Estimates from a network trained on simulations (not simulated directly)

With ML-r2SCAN with HSE06 band edges, we obtain for lithium on the calcium site (LiCa) in calcium indium sulfide (CaIn2S4) in Cccm, no. 66 (remark: further charges may be stable) a (-1/0) acceptor level above the valence band of 0.48 eV.

Calculations on Al2Br14NaPaRbTl in C2/c, no. 15 with ML-r2SCAN+rVV10 yield a mh* of 7.1 mₑ.

With an ML model of the study of adsorption in HSE06+D4 (starting from r2SCAN's structures), we obtain for the (111) surface of BiPt7 in Fm-3m an O adsorption energy (HSE06+D4) of 1.39 eV.

With ML-HSE06, we obtain for Rb2Sn(OH)6·2H2O in P21/c, no. 14 a high-frequency dielectric constant of 2.39.

Calculations on Ba6Cu2Ir in Pnnm, no. 58 with ML-r2SCAN+rVV10 yield a shear modulus of 7.2 GPa.

Calculations on CoF3 in C2/c with ML-r2SCAN+U and HSE06 yield a static relative permittivity of 7.4.

Calculations on the (100) surface of AgIn2SbTe2 in I-4m2, no. 119 (from the bulk band edges) with ML-HSE06 yield an ionisation energy of 5.07 eV.

Calculations on Mg2ScPN4 in I-4 with ML-r2SCAN yield a high-frequency dielectric constant of 4.68.